Machine-learning estimates, not calculations

Calculations on CaTi₂O₄ (001) (Cmcm) grown on RuSb₂ (101) (Pnnm) with ML-predicted r2SCAN+rVV10 (remark: this method failed a lab check: work of separation) yield a work of separation of 1.68 J/m².
With ML-predicted r2SCAN+rVV10, we obtain for the YF₃ (001)–Al (111) interface (remark: this method failed a lab check: a work of adhesion's change between two substrates) a work of separation of 0.58 J/m².
Calculations on SnS₂ (0001) (P-3m1) grown on BaSb₂O₆ (11-20) (P-31m) with ML-predicted r2SCAN+rVV10 yield a work of separation of 0.23 J/m².
Calculations on NbN (10-10) (P-6m2) grown on CuAlTe₂ (110) (I-42d) with ML-predicted r2SCAN+rVV10 (remark: this method failed a lab check: work of separation) yield a work of separation of 0.73 J/m².
With ML-predicted r2SCAN+rVV10, we obtain for YbIn (100) (Pm-3m) grown on MoB₂ (10-11) (R-3m) a work of separation of 2.99 J/m².
With ML-predicted r2SCAN+rVV10, we obtain for Nb₅Ge₃ (211) (I4/mcm) grown on Ba₂ZrS₄ (001) (I4/mmm) (remark: this method failed a lab check: work of separation) a work of separation of 1.05 J/m².
With ML-predicted r2SCAN+rVV10, we obtain for CoB (001) (Pnma) grown on VNi₃ (001) (I4/mmm) a work of separation of 5.15 J/m².
Calculations on R-3 Mo3Te4(01-12) on Im-3m V(111) with ML-predicted r2SCAN+rVV10 yield a work of separation of 2.73 J/m².
With ML-predicted r2SCAN+rVV10, we obtain for NbRh₃ (100) (Pm-3m) grown on Cu₃Au (110) (Pm-3m) a work of separation of 4.1 J/m².
Calculations on YOF (0001) (R-3m) grown on Na₂S (110) (Fm-3m) with ML-predicted r2SCAN+rVV10 yield a work of separation of 0.42 J/m².
Calculations on P63/mmc Ti(10-10) on R-3m NaHF2(01-12) with ML-predicted r2SCAN+rVV10 (remark: this method failed a lab check: work of separation) yield a work of separation of 0.86 J/m².
With ML-predicted r2SCAN+rVV10, we obtain for Mg(0001) on GeO2(101) (rutile structure) (remark: this method failed a lab check: a work of adhesion's change between two substrates) a work of separation of 3.19 J/m².
With ML-predicted r2SCAN+rVV10, we obtain for Im-3m Ta(110) on P21/m TaSe3(001) a work of separation of 2.73 J/m².
Calculations on GdVO₄ (100) (I4₁/amd) grown on TbVO₄ (100) (I4₁/amd) with ML-predicted r2SCAN+rVV10 yield a work of separation of 1.54 J/m².
Calculations on CuMnAs (001) (P4/nmm) grown on RbSmSe₂ (10-14) (R-3m) with ML-predicted r2SCAN+rVV10 (remark: this method failed a lab check: work of separation) yield a work of separation of 1.04 J/m².
With ML-predicted r2SCAN+rVV10, we obtain for PtAl (110) (P2₁3) grown on MgGeN₂ (100) (Pna2₁) (remark: this method failed a lab check: work of separation) a work of separation of 2.28 J/m².